Predictions of a model fitted to DFT for known or invented materials (not first-principles results):

We ran ML-r2SCAN+rVV10 on amorphous Zn65Sn22W13 oxide (remark: a learned potential made the glass) and found that its Young's modulus is 94 GPa.